Machine-learning estimates, not calculations

compound; space group; system; method; result
BN; F-43m; C_B-Ta_B pair; ML-predicted HSE06; binding energy (positive if they attract) (C_B(+1) + Ta_B(+1) → C_B–Ta_B(+2)) -0.26 eV
rutile TiO2; -; complex of an extra C atom between lattice sites and a single S atom replacing O at nearest-neighbour separation; surrogate HSE06; charge-neutral pair binding energy 0.31 eV
orthorhombic Si2N2O; -; one Cl atom in place of a host N atom as a nearest neighbour of Na at a site normally held by Si; estimated HSE06; neutral complex dissociation energy 7.42 eV
zinc-blende GaSb; -; Si-on-Ga substitution and a single Ni interstitial side by side; ML-estimated HSE06; charge-neutral pair binding energy 0.06 eV
2H-MoS2; -; H at an interstitial site paired with the In_Mo substitutional defect at nearest-neighbour distance; ML-predicted HSE06; binding energy of the -1 complex 1.16 eV
3C-GaP; -; extra, interstitial Na atom beside a Te_P substitution; estimated HSE06; reaction energy gain for Te_P(+1) + Na_i(+1) → Te_P–Na_i(+2) -0.35 eV
crystalline InGaZnO4, with Ga and Zn ordered in rows; -; B on In's site next to Mg on In's site; ML-predicted HSE06; binding energy (positive if they attract) (B_In(+1) + Mg_In(0) → B_In–Mg_In(+1)) 0.54 eV
zinc-blende InP; F-43m; Ga occupying one P site directly beside Be occupying one In site; ML-predicted HSE06; binding energy for Be_In(-1) + Ga_P(-1) → Be_In–Ga_P(-2) -0.04 eV
CuAu-I ordered InGaAs2; P-4m2; Cl_As-Te_As pair, an ordered alloy; surrogate HSE06; binding energy of the neutral pair 0.2 eV
cubic BAs; -; one Cu atom in place of a host B atom immediately neighbouring an extra O atom between lattice sites; ML-predicted HSE06; reaction energy gain for Cu_B(0) + O_i(0) → Cu_B–O_i(0) 0.48 eV
silicon; -; complex of N substituting for Si and a Fe atom at an interstitial site; surrogate HSE06; reaction energy gain for N_Si(0) + Fe_i(+1) → N_Si–Fe_i(+1) 1.02 eV
wurtzite GaN; P63mc; Ga interstitial paired with a Ga atom at an interstitial site; ML-predicted HSE06; defect-pair binding energy for Ga_i(+1) + Ga_i(+1) → Ga_i–Ga_i(+2) 0.58 eV
wurtzite ZnO; P63mc; 1NN complex of the In_Zn substitutional defect with the Sc-on-Zn substitution; ML-predicted HSE06; association energy for In_Zn(+1) + Sc_Zn(+1) → In_Zn–Sc_Zn(+2) -0.45 eV
2H-WSe2; P63/mmc; complex of the S-on-Se substitution and Ca occupying one W site at nearest-neighbour separation; ML-HSE06; neutral-state association energy 0.55 eV
2H-WS2; P63/mmc, #194; interstitial C atom complexed with an interstitial vanadium atom; ML-estimated HSE06 hybrid DFT; association energy for Fermi level at the valence band maximum (positive if bound) -0.08 eV
wurtzite AlN; -; nearest-neighbour configuration of the Fe-on-Al substitution and Fe at a site normally held by Al; ML-HSE06; reaction energy gain for Fe_Al(-1) + Fe_Al(0) → Fe_Al–Fe_Al(-1) 0.28 eV
germanium; -; Sn_Ge-Zn_Ge pair; surrogate HSE06; binding energy with pair and constituents neutral 0.1 eV
polar orthorhombic HfO2; -; C at a site normally held by O directly beside W at a site normally held by Hf; surrogate HSE06; pair binding energy (C_O(-1) + W_Hf(+1) → C_O–W_Hf(0)) 2.78 eV
sphalerite ZnTe; -; Be replacing a Zn atom paired with P at a Te site; surrogate HSE06; binding energy (positive if they attract) (between neutral defects) 0.05 eV
monoclinic ZrO2; -; W_Zr-Mn_i pair; ML-predicted HSE06; charge-neutral pair binding energy 0.53 eV
θ-Al2O3; -; chlorine atom at an interstitial site beside a carbon interstitial; surrogate HSE06; binding energy (positive if they attract) (C_i(0) + Cl_i(-1) → C_i–Cl_i(-1)) 1.14 eV
rock-salt MgO; -; substitutional N on the O sublattice next to P at a Mg site; surrogate HSE06; binding energy (positive if they attract) (Fermi level at mid-gap) 2.71 eV
3C-SiC; -; complex of Be in place of one Si atom and S in place of one C atom; ML-estimated HSE06; binding energy (attraction positive) for Be_Si(-1) + S_C(+2) → Be_Si–S_C(+1) 2.07 eV
antiferrodistortive SrTiO3; -; W_Sr substitutional defect and a single Si atom replacing Ti side by side; ML-predicted HSE06; binding energy of the +4 complex 0.27 eV